Output of a DFT surrogate for possibly hypothetical materials.

K2UO4 (I4/mmm), Nb on U's site, in the growth that favours it most by ML-r²SCAN with HSE06 band edges (remark: further charges may be stable) -> formation energy with Fermi level in mid gap 1.62 eV
hexagonal Cu1 Po1 S7 Tb3 (P6₃) by ML-r2SCAN -> electronic permittivity 8.6
CeTc4P2 (P42/mnm) by ML-r2SCAN -> estimated band gap 0.00 eV
hexagonal AlFe$_{2}$Y (P6$_{3}$/mmc) by ML-r2SCAN -> plasma frequency 2.85 eV
monoclinic WMgO$_{4}$ (P2/c) by ML-r²SCANh (remark: without LO-TO splitting) -> highest zone-center phonon 934 cm-1
Rb8As2S (I-4) by ML-r²SCAN+rVV10 -> formation energy -0.63 eV/atom
amorphous 43.1La₂O₃–46.2ZrO₂–10.8B₂O₃ (mol%) by ML-r²SCAN+rVV10 (remark: a learned potential made the glass) -> Young's modulus 91 GPa
triclinic Sr$_{3}$P$_{4}$O$_{13}$ (P1) by ML-r2SCAN -> bulk modulus 58 GPa
ceria(111)/magnesium fluoride (100) by ML-r²SCAN+rVV10 (remark: this method failed a lab check) -> work of separation 0.94 J/m²
rhombohedral ScLiSeS (R3m) by ML-r2SCAN -> electron effective mass 0.63 m_e
cubic Bi$_{2}$Ta$_{4}$Ba$_{6}$O$_{13}$ (Pn$\bar{3}$m), (111) slab by ML-r²SCAN+rVV10 -> ionization potential 2.93 eV
tetragonal Ca$_{3}$Sb (I$\bar{4}$) by ML-PBEsol -> bulk modulus 29.4 GPa
silicon aluminum scandium oxynitride glass (Al/(Si+Al+Sc) = 0.18, Sc/(Si+Al+Sc) = 0.13, N/(N+O) = 0.18) by an ML model of a learned potential -> density 2.64 g/cm³
hexagonal HfBa$_{2}$F$_{8}$ (P6$_{3}$cm) by ML-r2SCAN -> hole mass 16.3 m_e
bilayer Ti2AsTe2 by ML-r²SCAN+rVV10 (remark: this method failed a lab check) -> work of separation 0.371 J/m²
monoclinic C$_{4}$H$_{10}$N$_{4}$Ge (P2$_{1}$) by ML-r²SCAN+rVV10 -> electron effective mass 2.9 m_e
scandium monosulfide (100)/sodium telluride (110) by ML-r²SCAN+rVV10 (remark: this method failed a lab check) -> work of separation 0.43 J/m²
orthorhombic Ni$_{3}$TcRb$_{4}$I$_{8}$Cl$_{6}$ (Pca2$_{1}$) by ML-HSE06 -> estimated band gap 1.98 eV
P63mc BeO(10-10) on Ia-3 Sc2O3(110) by ML-r²SCAN+rVV10 (remark: this method failed a lab check) -> work of separation 1.57 J/m²
tetragonal RhAg$_{28}$Cd$_{14}$Hf$_{2}$Gd$_{21}$ (I$\bar{4}$m2) by ML-r2SCAN -> shear modulus 25.9 GPa
HgAl2Te4 (Pc) by ML-HSE06 with spin-orbit coupling where it matters, averaged at 300 K, over all directions -> mean hole mass in HSE06 0.61 mₑ
Fm-3m Pt(111) on C2/c LuNbO4(110) by ML-r²SCAN+rVV10 (remark: this method failed a lab check) -> work of separation 1.19 J/m²
β-Al1.25In0.5Ga0.25O3/β-Al0.75In0.25GaO3 on β-Al0.5Ga1.5O3(010) by an ML model of a dielectric-dependent hybrid with spin–orbit coupling (remark: this method failed a lab check) -> hole barrier from the first layer into the second -0.14 eV
trigonal Mn$_{3}$Pu$_{3}$La$_{2}$SrO$_{18}$ (P$\bar{3}$1c) by ML-r2SCAN -> formation energy -2.83 eV/atom